About these data: all values are estimated by a machine-learned model of the named method and are neither calculated nor measured. Some random noise has been added.

With the surrogate HSE06 functional, the pair stabilization energy (energy saved by combining two neutral defects into a neutral complex) for a single gold adatom and one chromium atom adsorbed on the sheet on neighbouring sites in single-layer WSe2 works out to about 1.88 eV.
For Sc(0001)/B-terminated ZrB2(0001) with 4.9 atoms of oxygen per square nanometre between film and substrate (remark: not checked against measurements), the surrogate r2SCAN relaxed work of separation (cost per unit area of detaching the film, with the impurity on the more favourable face) is 6.3 J/m2.
The surrogate r2SCAN data give the work of separation (relaxed, with the impurity staying on whichever surface gives the lower energy) for Ta-terminated TaB2(0001) coated with Bi(0001), with an amount of chlorine equivalent to 2.14 ML at the boundary (remark: not checked against measurements) as 0.1 J/m2.
Note on an interface holding fluorine impurities at 7.5e14 cm⁻² between Au(111) and PdSi(111) (remark: this method has passed no lab check, and failed one on pairs that react): relaxed separation work (lower of the values for leaving the impurity on the film or on the substrate) with surrogate r²SCAN+rVV10 is about 0.6 J/m2.
In the surrogate HSE06 description of the Sc_i–Fe_Ge complex in α-quartz germanium(IV) oxide, the complex binding energy (positive if bound) for neutral pair from neutral constituents is 5.2 eV.
Modelling Li(110) bonded to ZnO(10-10) with chromium at a coverage of 3/4 ML in between (remark: not checked against measurements) with surrogate r2SCAN, one finds that the work of separation (relaxed separated slabs minus the joined interface, per unit area, with the impurity on its preferred side) is 1.80 J/m2.
Entry for nitrogen at an interstitial site at the buried interface of TaMoN (relaxed from COD 1525430)-covered Si(100) (remark: an idealized interface): surrogate r2SCAN interfacial segregation energy (energy at the preferred interface site, taking the semiconductor interior as zero) = -2.84 eV.
The entry for the boron-on-Si substitution at the boundary between Si(110) and a film of Ti3Rh5 (relaxed from COD 1523696) (remark: an idealized interface) records the surrogate r2SCAN bulk-to-interface transfer energy (dopant energy at the best interface site minus that in the semiconductor) as -0.4 eV.
Based on surrogate HSE06, the binding energy (neutral pair from neutral constituents, energy cost of separating the pair) for the Cd$_\text{Si}$–Sn$_\text{Si}$ center in diamond cubic silicon is estimated at about -0.1 eV.
For a substitutional Br impurity at the As site complexed with a substitutional H impurity at the As site in CuAu-I ordered InGaAs2 (P-4m2, compositionally ordered alloy), surrogate HSE06 gives the complex binding energy (energy cost of separating the pair) for neutral defects as 0.88 eV.
The surrogate HSE06 result for the complex binding energy for neutral pair from neutral constituents (positive = bound) of Nb on Ge's site next to interstitial Fe in alpha-quartz GeO2 (P3121) is 0.90 eV.
Going by surrogate HSE06, the E_bind for neutral pair from neutral constituents (energy released on pairing) for a pair made of Re on a lattice site and a Na interstitial (Re_Si–Naᵢ) in diamond cubic silicon (Fd3̄m) should be 1.6 eV.
